compound; symmetry; case; theory; remark; result
Ag2FeIr3Sn4; P-4m2; -; ML-r²SCAN; -; predicted VBM–CBM gap 0.0 eV
In0.125Al0.1875Ga0.6875As0.5625P0.4375/GaAs0.125P0.875 heterojunction, coherently strained to (001)-oriented GaAs; -; -; ML-HSE06 + spin-orbit coupling; this method failed a lab check; Ec(GaAs0.125P0.875) - Ec(In0.125Al0.1875Ga0.6875As0.5625P0.4375) -0.2 eV
Sr4In3S5O2; Pm; temperature: 300; ML-r²SCAN; -; directionally averaged lattice thermal conductivity κl at room temperature for a monoisotopic composition (Peierls–Boltzmann equation, r2SCAN) 1.7 W/m·K
Nb3S4(10-10)/CuGaSe2(110) interface, lattice match 2; -; -; ML-r²SCAN+rVV10; this method failed a lab check; W_sep 1.0 J/m²
Nb4FeSi; P4/mcc; (211) surface; ML-RPBE; -; adsorption energy of atomic nitrogen at the GGA-RPBE level -2.3 eV
B0.67C0.33 glass (ρ = 2.273 g/cm³); -; -; ML-r²SCAN+rVV10; a learned potential made the glass; Young's modulus 296 GPa
Gd3Nb3S4O8; P2/c; neutral vacancy on the Nb sublattice, Nb-rich regime; ML-r²SCAN; -; ΔEf 8.4 eV
Sr2Ca3Zn12Ga8Rh5; Pmma; -; ML-r²SCAN; -; modulus of rigidity 43 GPa
monolayer GaSe on Au(110); -; -; ML-r²SCAN+rVV10; -; Wad (unrelaxed) 0.6 J/m²
Sc2La4GaGe; Amm2; -; ML-r²SCAN; -; predicted VBM–CBM gap 0.0 eV
(11-1) Ti5Fe surface; C2/m; -; ML-r²SCAN; -; surface energy γ 2.1 J/m²
BaHg2Bi; Pnma; -; ML-r²SCAN; -; ΔHf -0.6 eV per atom